TbHoV₂O₈ in I4₁/amd by ML-r2SCAN meta-GGA -> static relative permittivity 11.8
melt-quenched amorphous C₀.₅₇S₀.₄₃ (density 2.717 g/cm³) by ML-r2SCAN+rVV10 (remark: a learned potential made the glass) -> energy of formation 0.32 eV/atom
TiNi₂N in I4/mmm by ML-r2SCAN meta-GGA -> bulk modulus K 235 GPa
Rh/diamond(110) interface by ML-r2SCAN with HSE06 band edges (remark: this method failed a lab check) -> Schottky barrier to the conduction band 4.22 eV
Cu₂CdGeTe₂S₂ in C2 by ML-r2SCAN meta-GGA -> electronic part of the relative permittivity at the r²SCAN level 11.4
TaRuRhCu(010) in Cm by ML-r2SCAN meta-GGA -> E_vac − EF 4.58 eV
CuTe/F-terminated diamond(110) interface by ML-r2SCAN meta-GGA -> interfacial energy γ -4.12 J m⁻²
α-In₂Se₃ monolayer (tetrahedral In down) contacted by W(110) by ML-r2SCAN+rVV10 with HSE06 band edges (remark: this method failed a lab check) -> Schottky barrier to the conduction band 0.49 eV